Machine-learning estimates, not calculations

Nb2AlC(0001) (P63/mmc) on a Hf3Si2(111) (P4/mbm) substrate
functional: ML-predicted r2SCAN+rVV10
work of separation: 4.2 J/m²

Co(0001) (P63/mmc) on a Ni3Se2(10-11) (R32) substrate
functional: ML-predicted r2SCAN+rVV10
work of separation: 2.2 J/m²